| compound | space group | case | functional | result |
|---|---|---|---|---|
| Cs2SrPa2O7 | I4/mmm | - | ML-r2SCAN shifted to the HSE06 gap + SOC | threshold energy for direct absorption of 1 per micrometer 5.15 eV |
| Pb9H5BrIr2OS | P-1 | - | ML-r2SCAN+rVV10 shifted to the HSE06 gap | photovoltaic efficiency limit of a 0.5 μm film from direct optical transitions 22.2 % |
| tetragonal Cr$_{2}$Ga$_{6}$Ni$_{15}$Te | I-4 | - | ML-r²SCAN | abs. cross section per particle volume (small sphere in water, 700–1350 nm) 4.16 μm²/μm³ |
| InFe2SnAsIr2 | I-4m2 | neutral In vacancy | ML-r2SCAN+rVV10 | change in total supercell magnetisation on introducing a vacancy 0.019 Bohr magnetons |